Surrogate-model predictions

Task: estimate the ML-estimated HSE06 result for migration of interstitial Se in GaN (space group P63mc) (wurtzite, charge +2).
Answer: migration energy 1.3 eV

Task: estimate the estimated HSE06 result for the Pd interstitial, q = +3 in rhombohedral LaAlO3.
Answer: long-range migration barrier 2.42 eV

Task: estimate the surrogate r2SCAN result for interstitially diffusing Pd, q = +2 in zinc-blende InP.
Answer: diffusion barrier 0.77 eV

Q: What does ML-predicted r2SCAN give for F in interstitial configuration, q = -1 in TiO2 (rutile)?
A: The energy barrier for diffusion (excluding formation) is 0.6 eV.